Surrogate-model predictions

We ran estimated r²SCAN+rVV10 on cubic holmium monotelluride (100)/tetragonal CuMnAs(100) and found that its work of separation per unit area is 1.4 J/m².
We ran estimated r²SCAN+rVV10 on Rh(001) on Al2SiO5(001) (andalusite structure) (remark: this method failed a lab check: a work of adhesion's change between two substrates) and found that its interface separation energy is 1.2 J/m².
We ran estimated r²SCAN+rVV10 on tetragonal VNi3(101)/orthorhombic Sr3P4(110) (remark: this method failed a lab check: work of separation) and found that its work of separation per unit area is 2.6 J/m².
When antifluorite potassium telluride (111)/tetragonal copper aluminum diselenide (103) is calculated with estimated r²SCAN+rVV10, the work of separation per unit area is 0.3 J/m².
We ran estimated r²SCAN+rVV10 on I4/mmm Rb2HgO2(001) on P42/mnm TiO2(100) and found that its work of separation per unit area is 0.3 J/m².
When Fdd2 Y3Ge5(001) on P6/mmm BaAg5(10-10) is calculated with estimated r²SCAN+rVV10, the work of separation per unit area is 1.5 J/m².
We ran estimated r²SCAN+rVV10 on antifluorite diiridium phosphide (100)/fcc platinum(110) and found that its work of separation per unit area is 4.4 J/m².
When P63/mmc Tm(10-11) on P21/c LaVO4(010) is calculated with estimated r²SCAN+rVV10 (remark: this method failed a lab check: work of separation), the work of separation per unit area is 2.4 J/m².
We ran estimated r²SCAN+rVV10 on cubic titanium nitride (100)/rock-salt erbium arsenide (100) and found that its work of separation per unit area is 1.2 J/m².
When TiN(001) on TiAl-ended Ti3AlC(111) (antiperovskite structure) is calculated with estimated r²SCAN+rVV10 (remark: this method has passed no lab check, and failed one on pairs that react), the interface separation energy is 2.7 J/m².
When Cmcm ScSi(010) on Fm-3m Rb2PbCl6(111) is calculated with estimated r²SCAN+rVV10 (remark: this method failed a lab check: work of separation), the work of separation per unit area is 2.5 J/m².
When F-43m AlP(111)A on P-3m1 BaMg2P2(0001) is calculated with estimated r²SCAN+rVV10, the work of separation per unit area is 1.3 J/m².